Output of a DFT surrogate for materials that may not exist:

When triclinic Au(SeO3)Br in P-1, #2 is calculated with ML-r2SCAN+rVV10, the B0 is 23.8 GPa.
When amorphous Ta67Hf20Ge13 oxide is calculated with ML-r2SCAN with HSE06's shift (remark: a learned potential made the glass; this method failed a lab check), the estimated Tauc gap is 4.80 eV.
When monoclinic AgGaTeSe in Cc, #9 is calculated with ML-HSE06, the optical permittivity ε_opt is 8.0.
We ran ML-r2SCAN on trigonal Mn2Pb2IBrO12 in P312, #149 and found that its effective mass of electrons is 1.92 m₀.